Estimated by a model fitted to DFT

surrogate r²SCAN+rVV10 gives fcc rhodium(110)/tetragonal lead titanate (210) (remark: this method failed a lab check: work of separation) a work of separation of 1.94 J/m².
surrogate r²SCAN+rVV10 gives gold(001)/rock salt-structured vanadium nitride (001) (remark: this method has passed no lab check, and failed one on pairs that react) a work of separation of 1.6 J/m².
surrogate r²SCAN+rVV10 predicts that tetragonal molybdenum dioxide (101)/cubic YbHg(110) has a work of separation of 2.71 J/m².
surrogate r²SCAN+rVV10 gives C2/c Y2GeO5(10-1) on Fm-3m PbTe(100) a work of separation of 0.77 J/m².